# A fitted model's guesses (not calculations)

ML-r2SCAN run on Sc5SnS4 (space group #87) finished: lightness in the CIE L*a*b* color space = 67.6
ML-r2SCAN run on BaZr2N3 (space group #71) finished: lightness in the CIE L*a*b* color space = 52.7
ML-r2SCAN run on RhPtAl4 (space group #123) finished: lightness in the CIE L*a*b* color space = 90.7
ML-r2SCAN run on La2AuNb4Al3 (space group #115) finished: lightness in the CIE L*a*b* color space = 80.0
ML-r2SCAN run on Cu3Au4Ga (space group #51) finished: lightness in the CIE L*a*b* color space = 84.6
ML-r2SCAN run on Mn2Cr6Ge3W (space group #191) finished: lightness in the CIE L*a*b* color space = 77.9
ML-r2SCAN run on TbCd3Se8 (space group #81) finished: lightness in the CIE L*a*b* color space = 55.7
ML-r2SCAN run on RhCu5Zn6 (space group #65) finished: lightness in the CIE L*a*b* color space = 84.4